Surrogate-model predictions

ML-predicted HSE06 run on InGaZnO₄ (P2/m, monoclinic), Zn self-interstitial paired with an O self-interstitial, alloy with ordered site occupancy (remark: shallow levels aren't counted) finished: transition level above valence band (+3/+2) = 0.11 eV